Calculated results with some random noise added

alpha-Al2O3 [R-3c], Y at a site normally held by Al paired with a vacancy left by a missing Al atom at nearest-neighbour distance | approximate HSE06 (remark: Y_Al–v_Al(+2) can rearrange into a lower defect; the host may rearrange around Y_Al–v_Al(+2); Y_Al–v_Al can rearrange into a lower defect; v_Al(+2) can rearrange into a lower defect; the host may rearrange around v_Al(+2); v_Al can rearrange into a lower defect) | reaction energy gain for Y_Al(0) + v_Al(+2) → Y_Al–v_Al(+2) 0.71 eV
crystalline InGaZnO4, with Ga and Zn ordered in rows, vacancy on the O site beside Mg at a Zn site | approximate HSE06 | binding energy associated with Mg_Zn(0) + v_O(+2) → Mg_Zn–v_O(+2) -0.74 eV